{"compound": "Ga₂ScS₄", "space_group": "P4/nnc, #126", "method": "ML-r²SCAN", "static permittivity": 14.2}